Output of a DFT surrogate for real and hypothetical materials (not first-principles results)

When La$_4$HfBi$_5$ (Immm) is calculated with ML-r2SCAN+rVV10, the intensity reflection coefficient at 450 nm is 42 %.
When TaNbSn2Pt7Rh8 (Cmm2) is calculated with ML-r2SCAN meta-GGA, the crystal binding energy relative to isolated atoms is 6.0 eV atom⁻¹.
We ran ML-r2SCAN meta-GGA on Y$_3$O$_3$Se (Pmn2$_1$) and found that its shear wave velocity is 3.1 km s⁻¹.
We ran ML-r2SCAN meta-GGA on HoAgSn2 (P4/nmm) and found that its single-crystal elastic constant C66 is 43 GPa.
When the HgZnSe (Hg content 12.5%)/Zn$_{0.6875}$Mg$_{0.3125}$S$_{0.8125}$Te$_{0.1875}$ heterojunction on a (001) AlAs substrate is calculated with ML-HSE06+SOC, the estimated E$_g$(Hg$_{0.125}$Zn$_{0.875}$Se) is 1.9 eV.
We ran ML-r2SCAN meta-GGA on SmGd3U2Ag4Te6O32 (I-4) (at 300 K) and found that its volumetric specific heat at constant volume is 2.4 MJ/(m³ K).
We ran ML-r2SCAN+rVV10 shifted to the HSE06 gap on C22H24NaN14O6 (P-1) and found that its Abbe number is 19.
When Pm-3m VTc(110) on F-43m SiC(110) is calculated with ML-r2SCAN+rVV10, the minimum atom–atom distance between film and substrate is 2.1 Å.